Surrogate-model predictions

Calculations on P4/mmm Ca3BN3(110) on Pna21 CdP2(100) with ML-r²SCAN+rVV10 yield a work of interfacial separation of 0.77 J/m2. With ML-r²SCAN+rVV10, we obtain for a R3̄m arsenic (0001)/P3₁21 IrGe₄ (101̄1) junction a work of interfacial separation of 0.6 J/m2. Calculations on a strontium (001) coating on lithium gallate (010) with ML-r²SCAN+rVV10 (remark: this method failed a lab check: a work of adhesion's change between two substrates) yield a work of separation (WoS) of 1.59 J/m2. Calculations on a Cmcm niobium monoboride (010)/P6/mmm tantalum diboride (0001) junction with ML-r²SCAN+rVV10 yield a work of interfacial separation of 5.14 J/m2. With ML-r²SCAN+rVV10, we obtain for I-42d CdSnAs2(101) on P3121 Te(10-10) a work of interfacial separation of 0.42 J/m2. With ML-r²SCAN+rVV10, we obtain for an I4₁/amd tin (100)/I4̄2d zinc germanium arsenide (101) junction (remark: this method failed a lab check: work of separation) a work of interfacial separation of 0.63 J/m2. Calculations on a P4/nmm CuMnAs (100)/P6/mmm NdGa₂ (101̄1) junction with ML-r²SCAN+rVV10 yield a work of interfacial separation of 2 J/m2. With ML-r²SCAN+rVV10, we obtain for P63/mmc Ru(10-11) on Pnma Ca2Ge(100) (remark: this method failed a lab check: work of separation) a work of interfacial separation of 1.93 J/m2. Calculations on a P2₁2₁2₁ BeO₂H₂ (001)/R3̄m RbNdSe₂ (101̄4) junction with ML-r²SCAN+rVV10 yield a work of interfacial separation of 0.66 J/m2. With ML-r²SCAN+rVV10, we obtain for P4/mmm BaNb7O9(001) on Pm-3m BaMoO3(111) a work of interfacial separation of 1.76 J/m2. Calculations on an Im3̄m molybdenum (110)/P2₁/c lanthanum tantalate (100) junction with ML-r²SCAN+rVV10 (remark: this method failed a lab check: work of separation) yield a work of interfacial separation of 1.28 J/m2. With ML-r²SCAN+rVV10, we obtain for a P2₁3 PtAl (110)/Fm3̄m thorium (100) junction a work of interfacial separation of 3.57 J/m2. With ML-r²SCAN+rVV10, we obtain for a R3̄m barium hexafluorotitanate (112̄0)/P4/nmm lanthanum copper oxyselenide (102) junction a work of interfacial separation of 0.65 J/m2. With ML-r²SCAN+rVV10, we obtain for an antimony (0001) coating on iridium oxide (101) (remark: this method has passed no lab check, and failed one on pairs that react) a work of separation (WoS) of 1.05 J/m2. Calculations on Fm-3m Ca(100) on Pm-3m YbHg(100) with ML-r²SCAN+rVV10 yield a work of interfacial separation of 1.69 J/m2. Calculations on a palladium (111) coating on Y-terminated yttrium diboride (0001) with ML-r²SCAN+rVV10 (remark: this method has passed no lab check, and failed one on pairs that react) yield a work of separation (WoS) of 4.4 J/m2. With ML-r²SCAN+rVV10, we obtain for a Pbcn dimolybdenum carbide (010)/Fd3̄m YPt₂ (111) junction a work of interfacial separation of 3.84 J/m2. Calculations on a F4̄3m indium phosphide (100)/P6₃/mmc InGaO₃ (112̄0) junction with ML-r²SCAN+rVV10 yield a work of interfacial separation of 1.5 J/m2. Calculations on F-43m BP(110) on F-43m AlSb(110) with ML-r²SCAN+rVV10 yield a work of interfacial separation of 1.49 J/m2. With ML-r²SCAN+rVV10, we obtain for P63/mmc Na3P(0001) on P-3m1 SrMg2As2(10-11) a work of interfacial separation of 0.7 J/m2. Calculations on a Pm3̄m PrMg (100)/Fm3̄m hafnium nitride (100) junction with ML-r²SCAN+rVV10 yield a work of interfacial separation of 1.73 J/m2. Calculations on F-43m AlP(100) on Pm-3m SrTiO3(110) with ML-r²SCAN+rVV10 yield a work of interfacial separation of 1.21 J/m2. With ML-r²SCAN+rVV10, we obtain for a Cmcm scandium monogermanide (010)/Pnma strontium metatantalate (101) junction (remark: this method failed a lab check: work of separation) a work of interfacial separation of 0.92 J/m2. With ML-r²SCAN+rVV10, we obtain for Fm-3m ZrB12(111) on I4/mmm In(101) a work of interfacial separation of 1.72 J/m2.